formula; symmetry; functional; result
BaAlSi5P3; Imm2; ML-DFT-r2SCAN; magnetic moment 0.000 μB/atom
Ag4SO4Te; P213, #198; ML-DFT-r2SCAN; largest longitudinal e 0.04 C/m²
Nb8ZnSi3B; P-1; ML-DFT-r2SCAN; absorption of a small sphere in water (700 to 1350 nm) 4.28 μm²/μm³
Fe2SeO4; P21/c, #14; ML-r2SCAN+rVV10 shifted to the HSE06 gap; direct absorption at 589 nm 0.0 per μm